Estimates, from a fitted model

Each compound, then its ML-estimated atomic volume [Å³]
K3Ge4Pt = 29
HfB2Os = 11.0
orthorhombic Ca3Rb2S4 (Ibam) = 29
hexagonal Zr5PGe3 (P6_3/mcm) = 18.4
monoclinic Tl2SeSO8 (P2_1/c) = 15.3
NiLaB5O10 = 9.2
AgGeF6 = 13.5
monoclinic Co3Tl2Y5O13 (P2_1/m) = 13.1
Ta9Ba12O20F29 = 15.2
Ge3MoRh2 = 14.8
MnMgSiHO5 = 9.8
AlHO = 10.3
cubic CdSe0.9S0.1 (F-43m) = 28
Mg6Ge6S24H12 = 19.7
LaKGeTe4 = 36
Si0.4Ge0.6C = 11.4
KBaAsS4 = 28
CuRbSe = 27
Ba0.97Eu0.03SrGa4 = 27
Gd2NiMoO6 = 11.8
orthorhombic Ag2LaNaS4 (Ama2) = 22
BaEuCsSe3 = 35
V4Sb3 = 18.1
Na5CoPd2F16 = 12.7
monoclinic Pb5O8 (C2/m) = 15.2
AuKC2F8 = 14.9
Ti2Li2As2O = 14.9
DyCdClO2 = 16.8
trigonal SnGeRhO6 (P312) = 10.7
ZnSrGe = 25
Hf3NbFe8 = 14.1
SrIr1.8Pd0.2 = 19.0